Compound & Space group & Functional & Elastic modulus [GPa] \\
\hline
monoclinic BaZrGe2O7 & C2, no. 5 & ML-r2SCAN+rVV10 & 138 \\
hexagonal Re2OsIr & P-6m2, no. 187 & ML-r2SCAN meta-GGA & 593 \\